Surrogate-model predictions

estimated r2SCAN+rVV10 run on RbN₃(001) (I4/mcm)/ZnTe(100) (F4̄3m) interface finished: ideal work of separation = 0.9 J m-2
estimated r2SCAN+rVV10 run on Ba₂PCl(101̄4) (R3̄m)/MgSb₂O₆(001) (P4₂/mnm) interface finished: ideal work of separation = 2.1 J m-2
estimated r2SCAN+rVV10 run on Ru₅Si₃(010) (Pbam)/HoS(100) (Fm3̄m) interface finished: ideal work of separation = 2.5 J m-2
estimated r2SCAN+rVV10 run on Nb₃Se₄(112̄0) (P6₃/m)/ZrH₂(101) (I4/mmm) interface finished: ideal work of separation = 1.1 J m-2
estimated r2SCAN+rVV10 run on Ta₄N₅(001) (I4/m)/ScPt(110) (Pm3̄m) interface finished: ideal work of separation = 2.3 J m-2
estimated r2SCAN+rVV10 run on ZrIr₃(110) (Pm3̄m)/PtSi(100) (Pnma) interface finished: ideal work of separation = 4.7 J m-2
estimated r2SCAN+rVV10 run on W₅Si₃(101) (I4/mcm)/YAg(100) (Pm3̄m) interface finished: ideal work of separation = 3.7 J m-2
estimated r2SCAN+rVV10 run on Ce(001)–NbN(110) interface (remark: this method has passed no lab check, and failed one on pairs that react) finished: ideal work of separation = 3.5 J m-2